Estimated by a model fitted to DFT

We ran estimated HSE06 on a silicon atom occupying a hafnium site paired with a beryllium interstitial in ferroelectric orthorhombic HfO2 (remark: shallow levels aren't counted) and found that its +2/0 charge-state transition energy above the VBM is 4.08 eV.
When the Ru interstitial with charge +1 in SiC (4H) is calculated with ML-predicted r2SCAN, the migration barrier is 2.35 eV.
When the Sc_Zr-W_Zr pair in monoclinic ZrO2 (space group P21/c) is calculated with ML-estimated HSE06 (remark: shallow levels aren't counted), the 0/-1 thermodynamic level (from VBM) is 3.74 eV.